# Neural-network predictions for known or invented materials

amorphous Ni₄₅Fe₃₆B₁₉ | ML-r²SCAN (remark: a learned potential made the glass) | formation energy 0.0 eV/atom
MgMnFe2W4O16 (R3) | ML-r2SCAN+U | hole mass 26 m_e
ZnIn2As2F2 (Pmn21) | ML-HSE | predicted band gap 0.7 eV
Cs₉SrZn₃Cl₁₉ (I4/mcm) | ML-r2SCAN and r2SCAN+rVV10 | static dielectric constant 6.4
NiPd₃O₆ (Cmmm) | ML-r2SCAN+U | hole mass 1.4 m_e
ZnPdO₃ (P4₂/mnm) | ML-r²SCAN | hole mass 2.4 m_e
Ni₂Rh₃O₈ (C2/m), v_O migration, path: the easiest | ML-r2SCAN+U on a learned potential's paths | migration barrier 1.3 eV
BaWO₄ (R-3m), at 300 kelvin | ML-r²SCAN | isotopically pure lattice thermal conductivity 2.0 W/(m K)
3C-SiC channel with an a-Tm₀.₈Ta₀.₂O₁.₇ dielectric | ML-r2SCAN with hybrid band edges (remark: a learned potential made the glass; this method failed a lab check; 4f levels left out) | electron barrier 2.7 eV
Zr4Zn9GaSi2Sn2 (P3m1), (10-12) surface | ML-RPBE | adsorption energy of N by RPBE -0.9 eV
MgBe2ZnSe4 (I-4), Fe on Mg's site | ML-DD-RSH-CAM (remark: further charges may be stable) | transition level above valence band (+1/0) 1.1 eV
CsBe2ScCr6V2O18 (R-3m) | ML-r²SCAN | shear modulus 56 GPa
Sr2AuBi (Fm-3m) | ML-r2SCAN+rVV10 | hole mass 0.15 m_e
interface of Si with Ge₁₋ₓSnₓ (x = 0.0625), strained to Si (001) | ML-HSE06 + SOC (remark: this method failed a lab check) | hole barrier from the first layer into the second -1.2 eV
1L SnS₂ contacted by Fe(110) | ML-r2SCAN+rVV10 with HSE06 band edges (remark: this method failed a lab check) | electron barrier 0.8 eV
Ta₂Nb₂Pd (I4/mmm) | ML-r²SCAN | plasma frequency 5.2 eV